Output of a DFT surrogate for known or invented materials:

amorphous In56Zn24Cu20 oxide by ML-r2SCAN+rVV10 (remark: a learned potential made the glass) -> density 6.45 g/cm³
(Te,Ho)O_x-inserted amorphous SiO2/HfO2 (inserted cations: 75% Te, 25% Ho) by ML-r²SCAN (remark: a learned potential made the glass; this method failed a lab check; the HfO2 is largely crystalline) -> threshold shift -0.687 V